Estimated by a model fitted to DFT

crystal & symmetry & case & method & remark & result \\
\hline
4H-SiC & - & P_C-V_Si pair & ML-estimated HSE06 & - & binding energy (positive if they attract) (P_C(+1) + v_Si(-3) → P_C–v_Si(-2)) 3.43 eV \\
HfO2 & Pca21 & Zr on Hf's site next to interstitial Ni & surrogate HSE06 & shallow levels aren't counted & transition level for +1/0 relative to the VBM 3.22 eV \\
sapphire (Al2O3) & - & S_O-Li_i complex & estimated HSE06 & - & binding energy for S_O(0) + Li_i(+1) → S_O–Li_i(+1) 0.17 eV \\
diamond cubic Si & - & Pd on Si's site next to interstitial Li & ML-predicted HSE06 & - & equilibrium binding energy at mid-gap 0.4 eV \\